These calculated values have been blurred a little, so none is exact

## wurtzite GaN, In-on-Ga substitution as a nearest neighbour of Fe substituting for Ga
approximate HSE06 results
binding energy with the Fermi level at the valence band's top: -0.03 eV

## θ-Al2O3, Na in interstitial configuration with charge +1
approximate HSE06 results
diffusion barrier (along [0 1 0]): 0.21 eV

## wurtzite AlN, Si on Al's site next to Y on Al's site
approximate HSE06 results
transition level above valence band (0/-1): 5.32 eV

## monoclinic HfO2 (P21/c), Ti on Hf's site next to a vacancy of O
approximate HSE06 results
binding energy (positive if they attract) (Ti_Hf(-1) + v_O(+1) → Ti_Hf–v_O(0)): 0.88 eV

## cubic In2O3, nearest-neighbor pair of substitutional Zr on the In sublattice and a Hf_In substitution
approximate HSE06 results
binding energy, neutral complex from neutral partners: -0.12 eV

## Hf0.5Zr0.5O2 in hafnia's polar orthorhombic form, with Hf and Zr in alternate (001) planes, yttrium on the hafnium site beside tungsten replacing a hafnium atom
approximate HSE06 results
binding energy at E_F = mid-gap: 0.4 eV

## rhombohedral perovskite LaAlO3, Ca on the La sublattice adjacent to a single H interstitial
approximate HSE06 results
defect-pair binding energy for Ca_La(-1) + H_i(+1) → Ca_La–H_i(0): 0.23 eV

## zinc-blende AlAs (F-43m), Si on Al's site next to a vacancy of Al
approximate HSE06 results
remark: Si_Al–v_Al can rearrange into a lower defect; v_Al can rearrange into a lower defect
neutral-state association energy: 1.78 eV

## silicon, vacancy left by a missing Si atom with Te on the Si sublattice as its nearest neighbour
approximate HSE06 results
remark: at or just beyond a band edge in HSE06
+2/+1 ionization level above the VBM: 0.44 eV

## α-quartz SiO2 (P3221), complex of B replacing a Si atom and a Mg_Si substitution
approximate HSE06 results
remark: the host may rearrange around Mg_Si(0)
pair binding energy at total charge -1: 1.42 eV

## diamond-cubic Ge (Fd-3m), As on Ge's site next to Bi on Ge's site
approximate HSE06 results
binding energy (positive if they attract) (Fermi level at mid-gap): -0.33 eV

## diamond, Be on the C site paired with an O atom occupying a C site
approximate HSE06 results
binding energy (positive if they attract) (Be_C(0) + O_C(+1) → Be_C–O_C(+1)): 4.92 eV

## cassiterite (SnO2), nearest-neighbour configuration of substitutional N on the O site and a single O vacancy
approximate HSE06 results
remark: at or just beyond a band edge in HSE06
+1/-1 transition level relative to the CBM (downward): -0.41 eV

## monoclinic ZrO2, Ca on Zr's site next to Y on Zr's site
approximate HSE06 results
remark: the host may rearrange around Ca_Zr–Y_Zr(0); the host may rearrange around Ca_Zr(0)
binding energy of the complex formed via Ca_Zr(0) + Y_Zr(0) → Ca_Zr–Y_Zr(0): 0.51 eV

## crystalline InGaZnO4, with Ga and Zn ordered in rows, vacant O site and a vacancy left by a missing Ga atom side by side
approximate HSE06 results
remark: the host may rearrange around v_Ga–v_O(+2); a lower state of v_Ga–v_O(+2) may be missing; the host may rearrange around v_Ga(0); v_Ga can rearrange into a lower defect
energy lowering upon pairing, v_Ga(0) + v_O(+2) → v_Ga–v_O(+2): 1.04 eV

## 4H-SiC (P63mc), B_C-V_Si complex
approximate HSE06 results
remark: B_C–v_Si can rearrange into a lower defect; v_Si can rearrange into a lower defect
binding energy of the pair in charge state -3: -0.03 eV

## wurtzite ZnO (P63mc), Zn monovacancy immediately neighbouring a single Zn vacancy
approximate HSE06 results
remark: the host may rearrange around v_Zn–v_Zn(-1)
transition level above valence band (-1/-3): 1.93 eV

## β-Si3N4, nearest-neighbor pair of a Ti atom occupying a Si site and a Mg_Si substitution
approximate HSE06 results
remark: the host may rearrange around Mg_Si–Ti_Si(+1)
binding energy (positive if they attract) (Mg_Si(0) + Ti_Si(0) + h⁺ → Mg_Si–Ti_Si(+1)): 1.4 eV

## beta-Ga2O3 (C2/m), Al on Ga's site next to interstitial O
approximate HSE06 results
remark: the host may rearrange around Al_Ga–O_i(+2)
association energy for Al_Ga(0) + O_i(+1) + h⁺ → Al_Ga–O_i(+2): 0.2 eV

## sinoite (Si2N2O), C at a site normally held by N next to the N monovacancy
approximate HSE06 results
remark: C_N–v_N(0) can rearrange into a lower defect; C_N–v_N can rearrange into a lower defect; v_N(0) can rearrange into a lower defect; v_N can rearrange into a lower defect
binding energy of the neutral pair: 1.45 eV

## rock-salt MgO, vacancy on the Mg sublattice and the Sc_Mg substitutional defect on neighbouring sites
approximate HSE06 results
E_B (neutral): 6.36 eV

## InGaAs2 (P-4m2), interstitial Na diffusion, ordered zinc-blende, charge +1
approximate HSE06 results
energy barrier for diffusion (excluding formation) (within the (0 0 1) plane): 1.38 eV

## cubic Y2O3 (Ia-3), complex of the Ge_Y substitutional defect and a vacancy on the O sublattice at nearest-neighbour separation
approximate HSE06 results
thermodynamic charge transition level (-1/-2) from the valence band: 3.89 eV

## zinc-blende GaAs (F-43m), C on As's site next to Cu on Ga's site
approximate HSE06 results
ε(-1/-2) above the valence band maximum: 0.63 eV

## rutile TiO2 (P42/mnm), vacant O site next to a vacancy left by a missing O atom
approximate HSE06 results
remark: sensitive to the host's soft mode
charge-conserving binding energy for v_O(0) + v_O(0) → v_O–v_O(0): -0.03 eV

## ZrSiO4 (I41/amd), O vacancy with a single Al atom replacing Si as its nearest neighbour
approximate HSE06 results
thermodynamic +2/+1 level above the valence band: 0.68 eV

## SrTiO3 (I4/mcm), diffusing Ag interstitials, q = +1, tetragonal
approximate r2SCAN results
migration barrier (in all three dimensions): 1.95 eV

## GaP, Ti on the Ga site paired with a Ga vacancy [-2], zinc-blende
approximate r2SCAN results
migration enthalpy (in all three dimensions): 2.06 eV

## cuprite Cu2O, Mg_Cu-N_O complex
approximate HSE06 results
remark: Mg_Cu–N_O(0) has rearranged away from the named sites
binding energy, neutral complex from neutral partners: 2.62 eV

## La2O3 (P-3m1), vacancy-mediated Fe diffusion, hexagonal, on La's site, paired with a vacancy of La, charge -3, unpaired electrons: 5
approximate r2SCAN results
migration barrier (within the (0 0 1) plane): 1.75 eV

## HfSiO4 (I41/amd), interstitial H beside Al on the Si site
approximate HSE06 results
reaction energy gain for Al_Si(-1) + H_i(+1) → Al_Si–H_i(0): 0.78 eV

## bixbyite Sc2O3, K_int, q = +1
approximate HSE06 results
hopping barrier for long-range diffusion (in all three dimensions): 2.41 eV